Estimates from a network trained on simulations for real and hypothetical materials.

| Compound | Theory | Remark | Estimated Tauc gap energy ET [eV] |
|---|---|---|---|
| glassy Al0.57B0.43O1.018N0.321 | ML-r2SCAN with HSE06's shift | a learned potential made the glass; this method failed a lab check | 5.44 |
| glassy S55As15Te30 | ML-r2SCAN with HSE06's shift | a learned potential made the glass; this method failed a lab check | 1.02 |
| amorphous Ge35Ga22Se43 | ML-r2SCAN with HSE06's shift | a learned potential made the glass; this method failed a lab check | 0.86 |
| glassy Hf0.64Al0.36O0.528N0.861 | ML-r2SCAN with HSE06's shift | a learned potential made the glass; this method failed a lab check | 3.32 |
| glassy 20.5Nb2O5–28.9SiO2–27.7ZrO2–22.9TiO2 (mol%) | ML-r2SCAN with HSE06's shift | a learned potential made the glass; this method failed a lab check | 4.34 |
| glassy Hf0.5Zr0.5O0.494N1.004 | ML-r2SCAN with HSE06's shift | a learned potential made the glass; this method failed a lab check | 2.83 |
| glassy 59.5TeO2–32.4TiO2–8.1La2O3 (mol%) | ML-r2SCAN with HSE06's shift | a learned potential made the glass; this method failed a lab check | 3.68 |
| glassy 48.6HfO2–43.2ZrO2–8.1P2O5 (mol%) | ML-r2SCAN with HSE06's shift | a learned potential made the glass; this method failed a lab check | 5.34 |